- Th3P4-type La3S4: ML-r2SCAN+rVV10 average imaginary part of the interband relative permittivity (800–2500 nm) 6.2
- Ta2IrS5 in Cmcm, no. 63: ML-r2SCAN+rVV10 average imaginary part of the interband relative permittivity (800–2500 nm) 6.5
- GdVOW2 in C2/m, no. 12: ML-r2SCAN average imaginary part of the interband relative permittivity (800–2500 nm) 32.1
- La3Zr3Cu2Ag11 in Amm2, no. 38: ML-r2SCAN average imaginary part of the interband relative permittivity (800–2500 nm) 42.4
- PaCo4In in F-43m: ML-r2SCAN average imaginary part of the interband relative permittivity (800–2500 nm) 43.5
- La8BIn4S3 in R-3m, no. 166: ML-r2SCAN average imaginary part of the interband relative permittivity (800–2500 nm) 28.2
- ScRu2AsP in P-3m1, no. 164: ML-r2SCAN average imaginary part of the interband relative permittivity (800–2500 nm) 20.4
- Cu4Au4Ag in I4/m, no. 87: ML-r2SCAN average imaginary part of the interband relative permittivity (800–2500 nm) 24.4
- VPd15Ge4 in P4/mmm, no. 123: ML-r2SCAN average imaginary part of the interband relative permittivity (800–2500 nm) 50.6
- La5PtZn2 in Pbam: ML-r2SCAN average imaginary part of the interband relative permittivity (800–2500 nm) 47.5
- SrScIrGa2 in P4/mmm, no. 123: ML-r2SCAN average imaginary part of the interband relative permittivity (800–2500 nm) 13.4
- Li3Mn2ZnCoAg3 in P63/mmc, no. 194: ML-r2SCAN average imaginary part of the interband relative permittivity (800–2500 nm) 37.0